Machine-learning estimates, not calculations

When the S(O)-H(i) complex in ferroelectric orthorhombic hafnia is calculated with surrogate DFT-HSE06, the pairing energy for S(O)^0 + H(i)^- -> (S(O)-H(i))^- (energy released on pairing) is 0.41 eV.
When a defect pair of substitutional In on the Si site and substitutional Mn on the C site in beta-SiC is calculated with ML-predicted DFT-HSE06, the pairing energy for In(Si)^- + Mn(C)^3+ -> (In(Si)-Mn(C))^2+ (energy released on pairing) is 2.12 eV.